Estimates for ideal, clean interfaces

I41/amd yttrium disilicide (001) on a Fd-3m dititanium carbide (100) substrate / surrogate r2SCAN+rVV10 / interfacial work of separation: 2.94 J/m2
interface between calcium(001) and lithium gallate (010) / surrogate r2SCAN+rVV10 (remark: this method failed a lab check: a work of adhesion's change between two substrates) / interfacial work of separation: 2.1 J/m2
Pnma IrGe(001) on a P6/mmm ThNi2(0001) substrate / surrogate r2SCAN+rVV10 / interfacial work of separation: 3.82 J/m2
Pm-3m TmAu(110) on a Fm-3m germanium telluride (110) substrate / surrogate r2SCAN+rVV10 (remark: this method failed a lab check: work of separation) / interfacial work of separation: 1.69 J/m2
P-62m palladium silicide (10-10) on an Imma BaAg2(112) substrate / surrogate r2SCAN+rVV10 / interfacial work of separation: 2.17 J/m2
Pm-3n Nb3Pt(110) on a C2/c strontium dialuminate (001) substrate / surrogate r2SCAN+rVV10 (remark: this method failed a lab check: work of separation) / interfacial work of separation: 2.17 J/m2
P212121 arsenic pentoxide (100) on a F-43m zinc telluride (100) substrate / surrogate r2SCAN+rVV10 / interfacial work of separation: 1.65 J/m2
Fddd titanium disilicide (001) on a Pnma lanthanum ferrite (110) substrate / surrogate r2SCAN+rVV10 (remark: this method failed a lab check: work of separation) / interfacial work of separation: 1.39 J/m2
P21/c molybdenum dioxide (10-1) on a Fm-3m rubidium oxide (111) substrate / surrogate r2SCAN+rVV10 (remark: this method failed a lab check: work of separation) / interfacial work of separation: 0.77 J/m2
Pnma SrNbO3(010) on P63/mmc BaAgP(10-10) / surrogate r2SCAN+rVV10 (remark: this method failed a lab check: work of separation) / interfacial work of separation: 0.74 J/m2
La(111) on C-ended Ti3AlC(001) (antiperovskite structure) / surrogate r2SCAN+rVV10 (remark: this method has passed no lab check, and failed one on pairs that react) / interfacial work of separation: 2.3 J/m2
P42/mnm iridium oxide (101) on a Pnma Pd3B(001) substrate / surrogate r2SCAN+rVV10 / interfacial work of separation: 2.21 J/m2
I4/mmm Ca2ZnN2(001) on a F-43m beryllium telluride (100) substrate / surrogate r2SCAN+rVV10 / interfacial work of separation: 1.59 J/m2
P63/mmc Zr3Al3C5(0001) on a Fm-3m aluminum(110) substrate / surrogate r2SCAN+rVV10 / interfacial work of separation: 1.91 J/m2
Fm-3m NdSb(100) on R-3m Ca2AsI(10-14) / surrogate r2SCAN+rVV10 (remark: this method failed a lab check: work of separation) / interfacial work of separation: 0.92 J/m2
Pnma dicobalt silicide (100) on an I4/mmm indium(110) substrate / surrogate r2SCAN+rVV10 / interfacial work of separation: 3 J/m2